Every entry in this file is a machine-learned estimate of what the listed functional would return, not a calculated or measured result. Some random noise has been added.

The ML-predicted DFT-HSE06 prediction for the Eb for neutral defects (positive if bound) of a zirconium–hafnium defect pair (Zr_Si–Hfᵢ) in diamond cubic elemental silicon is 1.5 eV.
The short answer is that the ML-predicted DFT-HSE06 association energy for neutral pair from neutral constituents (isolated defects minus complex) for a complex of Be at a substitutional site and Li at an interstitial site in Si (silicon) is 1.8 eV.
Entry for In on Si's site next to Nb on Si's site in zinc-blende SiGe (F-43m, an ordered alloy): ML-predicted DFT-HSE06 binding energy (positive if they attract) (between neutral defects) = about 1.3 eV.
When the Ga_{Ge}-Ga_{Ge} complex in zinc blende SiGe (an ordered alloy) is treated with ML-predicted DFT-HSE06, the E_bind for neutral defects (positive means attraction) is 0.6 eV.
For Ta on Si's site next to interstitial W in zinc-blende SiGe (F-43m, an ordered alloy), we find the ML-predicted DFT-HSE06 binding energy for neutral defects (positive if bound) to be about 1.7 eV.
The value we adopt for the ML-predicted DFT-HSE06 binding energy (energy cost of separating the pair) for neutral pair from neutral constituents of the tungsten–niobium complex (Wᵢ–Nb(Ge)) in α-Ge is 2.10 eV.
Based on ML-predicted DFT-HSE06, the pair binding energy for neutral pair from neutral constituents (energy cost of separating the pair) for interstitial Fe next to interstitial vanadium in diamond cubic Si (Fd-3m) is estimated at 1.5 eV.
This section concerns the vacancy-centred GaP2V cluster in diamond-cubic Ge (Fd-3m), whose total binding energy (neutral cluster relative to all its separate neutral parts, positive if bound) in ML-predicted DFT-HSE06 is 3.3 eV.
Within ML-predicted DFT-HSE06, the complex binding energy (neutral pair from neutral constituents, energy cost of separating the pair) for Sr on Ge's site next to interstitial Ag in diamond-cubic Ge (Fd-3m) comes to 1.94 eV.
